A Bi-on-Te antisite in BiGaTe₂ [R3m] was studied in ML-DD-RSH-CAM (remark: further charges may be stable), where its charge-state transition level (-/0) referenced to the VBM equals 0.0 eV. A substitutional Mg impurity at the Y site in YSc₃S₆ [P2₁/m] was studied in ML-HSE06 hybrid DFT (remark: further charges may be stable), where its charge-state transition level (-/0) referenced to the VBM equals 0.1 eV. Within ML-DD-RSH-CAM, a Ga-on-Se antisite in Ga₆Mo₂Se₅O₂₈ [P2₁/c] (remark: further charges may be stable) is found to have a charge-state transition level (-/0) referenced to the VBM of 3.4 eV. Within ML-r²SCAN+rVV10 with HSE06 band edges, Cd vacancy in Cu2CdGeTe4 [I-42m] (remark: further charges may be stable) is found to have a charge-state transition level (-/0) referenced to the VBM of 0.0 eV.